{"compound": "Sr5Al2GeO10", "space_group": "I-42d", "method": "ML-DFT-r2SCAN", "bulk modulus K [GPa]": 99}
{"compound": "amorphous As50Ti29Mg21 oxynitride with 7% N", "method": "ML-DFT-HSE06", "remark": "a learned potential made the glass", "predicted E_g (with band tails) [eV]": 3.79}
{"compound": "K4CdO3", "space_group": "Cc", "method": "ML-r2SCANh", "remark": "without LO-TO splitting", "highest optical phonon frequency at Γ [cm^-1]": 491}
{"compound": "CaTa2Si4O14", "space_group": "Pmc2_1", "method": "ML-DFT-r2SCAN", "formation energy per atom [eV atom⁻¹]": -3.12}
{"compound": "(110)-oriented MgSiAs2 surface", "space_group": "Pmc2_1", "method": "ML-r2SCAN+rVV10", "surface formation energy [J/m²]": 0.68}
{"compound": "Fm-3m Al(111) on top of I4/mmm Na2HgO2(110)", "method": "ML-r2SCAN+rVV10 with HSE06 band edges", "remark": "this method failed a lab check", "Schottky barrier to the conduction band [eV]": 0.35}
{"compound": "SrBiGeS3", "space_group": "P2_1/m", "method": "ML-DFT-r2SCAN", "remark": "without LO-TO splitting", "highest optical phonon frequency at Γ [cm^-1]": 298}
{"compound": "glassy As8Ge61S20Se11", "method": "ML-r2SCAN+rVV10", "remark": "a learned potential made the glass", "mass density [g cm⁻³]": 4.53}
{"compound": "(10-11)-oriented YMg3P3 surface", "space_group": "P-31m", "system": "from the bulk band edges", "method": "ML-DFT-HSE06", "ionisation energy [eV]": 4.26}
{"compound": "(110)-oriented Y3Th9Ga3AgPt12 surface", "space_group": "Cmm2", "method": "ML-DFT-PBEsol", "workfunction [eV]": 3.37}
{"compound": "Pnma SnS(100) on 4H SiC(11-20)", "method": "ML-r2SCAN+rVV10", "remark": "this method failed a lab check", "work of separation W_sep [J/m²]": 1.26}
{"compound": "PbHfO3/BaSnO3 heterostructure on KTaO3(001)", "method": "an ML model of a dielectric-dependent hybrid with spin–orbit coupling", "remark": "this method failed a lab check", "valence band lineup (PbHfO3 measured from BaSnO3) [eV]": 1.36}